Rough figures, taken from calculations and perturbed at random

{"compound": "Hf0.5Zr0.5O2 in hafnia's polar orthorhombic form, with Hf and Zr in alternate (001) planes", "system": "N occupying one O site with substitutional Ti on the Hf site as its nearest neighbour", "method": "approximate HSE06", "remark": "the host may rearrange around N_O–Ti_Hf(+5); the host may rearrange around N_O(+5); N_O(+5) may not be converged", "charge-conserving binding energy for N_O(+5) + Ti_Hf(0) → N_O–Ti_Hf(+5) [eV]": 1.55}